Properties predicted by machine learning for known or invented materials

Cs2Mo3As3 in P-6m2; ML-r2SCAN+rVV10; estimated band gap with spin-orbit coupling 0.01 eV
Hf5SiTe4 in #87; ML-r²SCAN; estimated band gap with spin-orbit coupling 0.00 eV